{"compound": "Ag2HgGeTe3O", "space_group": "No. 8", "method": "ML-r2SCAN+rVV10", "vibrational free energy F_vib at T = 298 K [meV atom⁻¹]": -56}
{"compound": "LiCoS2", "space_group": "R-3m", "method": "ML-r²SCAN", "vibrational free energy F_vib at T = 298 K [meV atom⁻¹]": 22}